Predictions of a model fitted to DFT for real and hypothetical materials (not simulated directly):

La6In9Ge3Bi3Ru14 (Fm-3m) by ML-r²SCAN => plasma frequency ωp 1.87 eV